# Estimates from a network trained on simulations for possibly hypothetical materials (not simulated directly)

At the ML-r2SCAN level, Sc2CCu2 (space group I4/mmm) shows a shear modulus μ of 60 GPa.
At the ML-PBEsol level, Co2SrSe4 (space group No. 122) shows a shear modulus μ of 17.2 GPa.